Estimated by a model fitted to DFT

Fm-3m Rh2P(111) on P-6m2 ZrTe(11-20) / ML-r²SCAN+rVV10 / work of separation 2.3 J/m²
Fd-3m YNi2(110) on Fm-3m Tl2PtCl6(110) / ML-r²SCAN+rVV10 (remark: this method failed a lab check: work of separation) / work of separation 2.3 J/m²
P63/mmc Hf2S(0001) on R-3m CuInO2(01-12) / ML-r²SCAN+rVV10 (remark: this method failed a lab check: work of separation) / work of separation 4.2 J/m²
Ama2 Sr2GeSe4(010) on Pbcn Rh2O3(010) / ML-r²SCAN+rVV10 / work of separation 1.2 J/m²
P6/mmm YGa2(10-11) on P63/mmc Pm(0001) / ML-r²SCAN+rVV10 / work of separation 2.3 J/m²
film of Pm-3m RuAl(110) on Pnma SrSnO3(001) / ML-r²SCAN+rVV10 (remark: this method failed a lab check: work of separation) / work of separation 2.4 J/m²
corundum-structured In2O3(11−20) covered by Nb(110) / ML-r²SCAN+rVV10 (remark: this method failed a lab check: a work of adhesion's change between two substrates) / work of separation 3.6 J/m²
Pnma PtSi(100) on Pnma Ni2Ge(100) / ML-r²SCAN+rVV10 / work of separation 2.7 J/m²
Fm-3m KI(100) on P-3m1 SrZn2P2(0001) / ML-r²SCAN+rVV10 / work of separation 0.4 J/m²
film of I4/m Ti4O5(001) on Fm-3m LaSb(100) / ML-r²SCAN+rVV10 / work of separation 1.4 J/m²
film of P-6m2 NbN(10-10) on Fd-3m LiZn(100) / ML-r²SCAN+rVV10 / work of separation 1.7 J/m²
film of Fm-3m ScB12(100) on Pm-3m NdHg(100) / ML-r²SCAN+rVV10 / work of separation 3.7 J/m²
film of I4/mmm TiAl3(112) on Cmmm BiTi8O7(010) / ML-r²SCAN+rVV10 / work of separation 1.9 J/m²
film of Cmcm ZrGe2(010) on Pa-3 PdAs2(100) / ML-r²SCAN+rVV10 / work of separation 2.4 J/m²
Im-3m V(111) on Fm-3m DyH2(111) / ML-r²SCAN+rVV10 / work of separation 2.5 J/m²
film of P21/c Ca3WO6(010) on F-43m BeTe(110) / ML-r²SCAN+rVV10 / work of separation 1.6 J/m²
film of R-3m HgIn(10-14) on P-3m1 ThCu2P2(10-11) / ML-r²SCAN+rVV10 (remark: this method failed a lab check: work of separation) / work of separation 0.9 J/m²
film of Fm-3m ScAs(100) on P-4m2 Si3Ge(110) [diamond structure (100)] / ML-r²SCAN+rVV10 (remark: this method failed a lab check: work of separation) / work of separation 1.6 J/m²
Pm-3m NbIr3(111) on P-6m2 WN(10-10) / ML-r²SCAN+rVV10 / work of separation 2.8 J/m²
film of Cmcm YGe(111) on P63/mmc Zr2InN(0001) / ML-r²SCAN+rVV10 / work of separation 2.9 J/m²
film of P-6m2 LiPd(0001) on P-31m PbSb2O6(10-11) / ML-r²SCAN+rVV10 (remark: this method failed a lab check: work of separation) / work of separation 3.5 J/m²
film of I4/mmm Pt2Si(100) on Pnma GeSe(100) / ML-r²SCAN+rVV10 (remark: this method failed a lab check: work of separation) / work of separation 1.2 J/m²
P42/mnm CoF2(100) on P4/nmm BaHCl(001) / ML-r²SCAN+rVV10 / work of separation 0.4 J/m²
film of Fd-3m LaRh2(110) on I-42d ZnSiAs2(110) / ML-r²SCAN+rVV10 (remark: this method failed a lab check: work of separation) / work of separation 2.6 J/m²
film of R-3c LaAlO3(10-14) on Fm-3m HoN(100) / ML-r²SCAN+rVV10 / work of separation 1.1 J/m²
film of P63/mmc Tc(10-10) on Fd-3m HfMo2(110) / ML-r²SCAN+rVV10 / work of separation 5.1 J/m²
film of Fm-3m K2Te(111) on Cmc21 Si2N2O(010) / ML-r²SCAN+rVV10 / work of separation 1 J/m²
film of R-3m MoB2(10-14) on Fm-3m Ag(110) / ML-r²SCAN+rVV10 / work of separation 2.3 J/m²
NiAl(110) on W2C(111) (ζ-Fe2N structure) / ML-r²SCAN+rVV10 (remark: this method has passed no lab check, and failed one on pairs that react) / work of separation 3.1 J/m²
film of Pm-3m YZn(110) on Fm-3m Pt(100) / ML-r²SCAN+rVV10 / work of separation 4.9 J/m²
CuAu(101) on HfSi(210) (FeB structure) / ML-r²SCAN+rVV10 (remark: this method has passed no lab check, and failed one on pairs that react) / work of separation 2.9 J/m²
film of Pm-3m ScPt3(100) on I-42d AgAlS2(110) / ML-r²SCAN+rVV10 (remark: this method failed a lab check: work of separation) / work of separation 1.8 J/m²